monoclinic Ba4TmPd [C2/c] | ML-r²SCAN+rVV10 (remark: 4f levels left out) | estimated electronic band gap 0.0 eV
Zr3Ni in contact with a-HfO2 | ML-r²SCAN (remark: a learned potential made the glass) | unrelaxed W_ad 3.5 J m-2
trigonal KMo(SO4)2 [P-3] | ML-r²SCAN+U | ε_inf 2.6
CuZn(110)/MoO2(100) (tugarinovite structure) | ML-r²SCAN+rVV10 (remark: this method failed a lab check) | work of separation W_sep 1.3 J m-2
La3Si3Bi3S7 [F-43m] | ML-HSE | estimated electronic band gap 1.0 eV
Ca3P2O8 [I41/a], (121) surface | ML-r²SCAN | VBM depth below vacuum 6.5 eV
glassy GeAsSeS (atomic ratio Ge:As:Se:S = 35:15:33:17) | ML-HSE (remark: a learned potential made the glass) | estimated band gap excluding tail states 2.0 eV
monoclinic P2SSe2(131) slab [C2/m] | ML-r²SCAN+rVV10 | surface energy 0.2 J m-2